Machine-learning estimates, not calculations

| formula | functional | remark | result |
|---|---|---|---|
| P-4m2 InGaSb2(100) [zincblende (110)] on Fd-3m Ag2MoO4(110) | estimated r2SCAN+rVV10 | - | work of interfacial separation 0.9 J m-2 |
| tetragonal Mo3B2(110)/cubic LaNi2(110) junction | estimated r2SCAN+rVV10 | - | work of interfacial separation 4 J m-2 |
| orthorhombic Cu2GeTe3(010)/rhombohedral CaCN2(01-12) junction | estimated r2SCAN+rVV10 | this method failed a lab check: work of separation | work of interfacial separation 0.3 J m-2 |
| trigonal Co2AlSi2(0001)/orthorhombic YSi(010) junction | estimated r2SCAN+rVV10 | - | work of interfacial separation 2.2 J m-2 |
| cubic RbGeI3(110)/cubic GaSb(110) junction | estimated r2SCAN+rVV10 | - | work of interfacial separation 0.3 J m-2 |
| orthorhombic Ge2ON2(100)/trigonal Cs2PtC2(10-10) junction | estimated r2SCAN+rVV10 | - | work of interfacial separation 1.1 J m-2 |
| hexagonal TiSe(10-10)/cubic Ni3Si(110) junction | estimated r2SCAN+rVV10 | - | work of interfacial separation 2.9 J m-2 |
| P63/mmc V2AlC(0001) on R-3 ZnSnF6(01-12) | estimated r2SCAN+rVV10 | this method failed a lab check: work of separation | work of interfacial separation 2.6 J m-2 |
| cubic NbRh3(111)/rhombohedral Sr3P2O8(0001) junction | estimated r2SCAN+rVV10 | this method failed a lab check: work of separation | work of interfacial separation 0.9 J m-2 |
| Be(0001)/Zr-ended ZrB2(0001) stack | estimated r2SCAN+rVV10 | this method has passed no lab check, and failed one on pairs that react | work of separation (WoS) 3.9 J m-2 |
| cubic YZn(110)/cubic NbIr3(100) junction | estimated r2SCAN+rVV10 | - | work of interfacial separation 4.6 J m-2 |
| cubic K(110)/cubic PtIn2(111) junction | estimated r2SCAN+rVV10 | - | work of interfacial separation 0.9 J m-2 |